Estimates, from a fitted model

# ML-estimated Debye characteristic temperature [kelvin]; ML-estimated highest Γ-point phonon frequency [cm⁻¹]
AlMn3Si is 514, 420
Al12Fe4Eu is 482, 410
TiWSe is 299, 310
Os4CeSi12 is 485, 480
Ce2Sb7 is 205, 160
tetragonal In8RhSc2 (P4/mmm) is 228, 220
cubic Ru4Mn3NaO12 (Im-3) is 500, 690
HfPdGe is 336, 240
HgYbKP2O8 is 333, 1100
Sn1.74Bi0.26Pd is 199, 180
Na0.6Cu0.1Co0.9O2 is 379, 730
F2Ge4 is 252, 330
Sr2ZnTe0.5W0.5O6 is 383, 820
Ca0.95Eu0.05B6 is 806, 1300
Al2Nb is 526, 410
MgPtEr4 is 199, 220